Estimated by a model fitted to DFT

Crystal, Space group, Case, Functional, Result
monoclinic HfO2, P21/c, Ti at a site normally held by Hf directly beside one As atom in place of a host O atom, ML-HSE06, binding energy (positive if they attract) (As_O(+3) + Ti_Hf(0) → As_O–Ti_Hf(+3)) 1.4 eV
hexagonal La2O3, -, Zn_La substitution paired with interstitial cobalt, ML-HSE06, binding energy associated with Zn_La(-3) + Co_i(0) → Zn_La–Co_i(-3) 1.04 eV
β-Si3N4, -, C on N's site next to Zn on Si's site, ML-predicted HSE06, "energy lowering upon pairing, C_N(+1) + Zn_Si(0) → C_N–Zn_Si(+1) 1.95 eV"
HfSiO4, I41/amd, C_O-Fe_Si pair, estimated HSE06, charge-conserving binding energy for C_O(-2) + Fe_Si(-2) → C_O–Fe_Si(-4) -1.48 eV
HfZrO4, Pc, "complex of substitutional indium on the zirconium sublattice and a zirconium interstitial, an ordered alloy", estimated HSE06, "binding energy, neutral complex from neutral partners 4.31 eV"
α-Al2O3, -, nearest-neighbor pair of a copper interstitial and carbon replacing an aluminum atom, ML-estimated HSE06, binding energy for C_Al(0) + Cu_i(+1) → C_Al–Cu_i(+1) 1.94 eV
C, Fd-3m, K replacing a C atom next to Mg on the C site, estimated HSE06, binding energy for all-neutral constituents 8.3 eV
tungstenite (WS2), P63/mmc, first-neighbour pair formed by Se occupying one S site and substitutional Se on the S site, ML-HSE06, binding energy evaluated at mid-gap -0.1 eV
wurtzite AlN, P63mc, "O on N's site next to interstitial vanadium (V, which isn't a vacancy)", ML-predicted HSE06, E_b for (O_{N}-vanadium_{i})[-] formed from O_{N}[-] + vanadium_{i}[0] (positive = bound) 1.35 eV
silicon, -, interstitial Na immediately neighbouring a single S atom replacing Si, ML-HSE06, binding energy for all-neutral constituents 0.78 eV
α-GaN, -, Fe substituting for Ga paired with a Te_N substitution, ML-predicted HSE06, binding energy (positive if they attract) (Fe_Ga(0) + Te_N(+2) → Fe_Ga–Te_N(+2)) 0.86 eV
zinc-blende InP, -, substitutional Ca on the In site as a nearest neighbour of As on the In sublattice, surrogate HSE06, binding energy at E_F = mid-gap 0.69 eV